Surrogate-model predictions

hexagonal Ta2GaC(0001)/orthorhombic BaAg2(011) interface by ML-estimated r2SCAN+rVV10 → work of separation 2.14 J/m²
TaN(10-10) [P-6m2]/rhombohedral KLaTe2(01-12) interface by ML-estimated r2SCAN+rVV10 (remark: this method failed a lab check: work of separation) → work of separation 0.4 J/m²
B2 HoRh(110)/D022 NbGa3(101) interface by ML-estimated r2SCAN+rVV10 → work of separation 2.98 J/m²
fluorite CaF2(110)/rock-salt KH(110) interface by ML-estimated r2SCAN+rVV10 → work of separation 0.97 J/m²
P63/mmc Zr(0001) on I4/mcm Pt3Ge(211) by ML-estimated r2SCAN+rVV10 → work of separation 4.91 J/m²
Pm-3m TmMg(100) on Fm-3m LaMg3(111) by ML-estimated r2SCAN+rVV10 → work of separation 1.99 J/m²
monoclinic ZrTe3(10-1)/cubic LaNi2(100) interface by ML-estimated r2SCAN+rVV10 → work of separation 2.35 J/m²
cubic Sc3InN(110)/monoclinic YTaO4(11-1) interface by ML-estimated r2SCAN+rVV10 (remark: this method failed a lab check: work of separation) → work of separation 1.71 J/m²
L21 Co2FeAl(111)/hexagonal Zr3Al3C5(0001) interface by ML-estimated r2SCAN+rVV10 → work of separation 3.19 J/m²
tetragonal TiGa3(101)/A15 Nb3Te(100) interface by ML-estimated r2SCAN+rVV10 → work of separation 3.37 J/m²
Pm-3m Po(100) on Fm-3m Au(100) by ML-estimated r2SCAN+rVV10 → work of separation 1.31 J/m²
fcc Ni(111)/bcc Na(111) interface by ML-estimated r2SCAN+rVV10 → work of separation 1.51 J/m²